Neural-network predictions for materials that may not exist (not simulated directly).

Calculations on CaNi2Zn5 (space group Immm) with ML-r²SCAN yield a highest plasma frequency of 5.91 eV.

With ML-r²SCAN, we obtain for Rh6Si2B (space group P-62m) a highest plasma frequency of 3.67 eV.

Calculations on Pt2VAl (space group P4/mmm) with ML-r²SCAN yield a highest plasma frequency of 3.73 eV.

Calculations on RhZnGa2 (space group Cmcm) with ML-r²SCAN yield a highest plasma frequency of 6.05 eV.

Calculations on TiAlPd (space group Cc) with ML-r²SCAN yield a highest plasma frequency of 2.11 eV.

With ML-r²SCAN, we obtain for Y4NiCu2Zn (space group R-3m) a highest plasma frequency of 4.42 eV.

Calculations on SrAgInSn2 (space group I-4m2) with ML-r²SCAN yield a highest plasma frequency of 3.46 eV.

Calculations on In2SiBi (space group P4/mmm) with ML-r2SCAN+rVV10 yield a highest plasma frequency of 7.94 eV.